Machine-learning estimates, not calculations

crystal & space group & case & theory & result \\
\hline
bixbyite In₂O₃ & Ia3̄ & germanium–strontium defect pair (Ge_In–Sr_In) & ML-predicted hybrid DFT (HSE06) & binding energy (energy released on pairing) for Fermi level at the host's own trapped hole's level 0.25 eV \\
Ge & - & pair made of a chlorine substitutional and vanadium in an interstitial position & estimated hybrid DFT (HSE06) & binding energy (energy released on pairing) for Cl_Ge (q = 0) + vanadiumᵢ (q = +1) ⇌ (Cl_Ge-vanadiumᵢ) (q = +1) 1.61 eV \\
monoclinic ZrO₂ & P2₁/c & magnesium–phosphorus defect pair (Mg_Zr–P_O) & ML-hybrid DFT (HSE06) & binding energy (energy released on pairing) for Mg_Zr (q = -2) + P_O (q = +5) ⇌ (Mg_Zr-P_O) (q = +3) 3.84 eV \\
diamond (C) & - & gallium–hydrogen defect pair (Ga_C–Hᵢ) & estimated hybrid DFT (HSE06) & binding energy (energy released on pairing) for Ga_C (q = -1) + Hᵢ (q = -1) ⇌ (Ga_C-Hᵢ) (q = -2) -1.27 eV \\
zinc-blende SiGe & F-43m & Mn on Si's site next to Se on Si's site, an ordered alloy & ML-hybrid DFT (HSE06) & binding energy (energy released on pairing) for Mn_Si (q = 0) + Se_Si (q = +1) ⇌ (Mn_Si-Se_Si) (q = +1) 0.63 eV \\
InGaZnO₄ & P2/m & aluminum–yttrium defect pair (Al_In–Y_In), ordered alloy & estimated hybrid DFT (HSE06) & binding energy (energy released on pairing) for Al_In (q = 0) + Y_In (q = 0) ⇌ (Al_In-Y_In) (q = 0) 0.09 eV \\
zinc-blende GaAs & F-43m & Zn on Ga's site next to interstitial Na & surrogate hybrid DFT (HSE06) & binding energy (energy released on pairing) for Fermi energy at the valence band edge 0.4 eV \\
4H-SiC & P63mc & Sc on C's site next to interstitial C & surrogate hybrid DFT (HSE06) & binding energy (energy released on pairing) for Sc_C (q = +1) + Cᵢ (q = +2) ⇌ (Sc_C-Cᵢ) (q = +3) 2.16 eV \\
hexagonal La₂O₃ & P3̄m1 & copper–fluorine defect pair (Cu_La–Fᵢ) & estimated hybrid DFT (HSE06) & binding energy (energy released on pairing) for Cu_La (q = -2) + Fᵢ (q = -1) ⇌ (Cu_La-Fᵢ) (q = -3) 0.21 eV \\
Si2N2O & Cmc21 & Al on Si's site next to interstitial Co & ML-estimated hybrid DFT (HSE06) & binding energy (energy released on pairing) for Al_Si (q = -1) + Coᵢ (q = +1) ⇌ (Al_Si-Coᵢ) (q = 0) 1.08 eV \\
diamond cubic Si & Fd-3m & Bi on Si's site next to interstitial Li & ML-hybrid DFT (HSE06) & binding energy (energy released on pairing) for neutral pair from neutral constituents 0.18 eV \\
HfZrO₄ & Pc & magnesium–silicon defect pair (Mg_Zr–Si_Zr), ordered alloy & surrogate hybrid DFT (HSE06) & binding energy (energy released on pairing) for Fermi energy at the conduction band edge -0.13 eV \\
monoclinic HfO2 & P21/c & S on O's site next to interstitial Co & estimated hybrid DFT (HSE06) & binding energy (energy released on pairing) for S_O (q = 0) + Coᵢ (q = +1) ⇌ (S_O-Coᵢ) (q = +1) 0.4 eV \\
BN & F$\bar{4}$3m & Cu-on-B substitution adjacent to a Ba-on-B substitution & ML-hybrid DFT (HSE06) & binding energy (energy released on pairing) for neutral pair from neutral constituents 1.81 eV \\
beta-Si₃N₄ & - & boron–sodium defect pair (B_Si–Na_Si) & surrogate hybrid DFT (HSE06) & binding energy (energy released on pairing) for B_Si (q = 0) + Na_Si (q = +1) ⇌ (B_Si-Na_Si) (q = +1) 1.43 eV \\
ZnO & - & gallium–niobium defect pair (Ga_Zn–Nb_Zn) & ML-hybrid DFT (HSE06) & binding energy (energy released on pairing) for neutral pair from neutral constituents -0.46 eV \\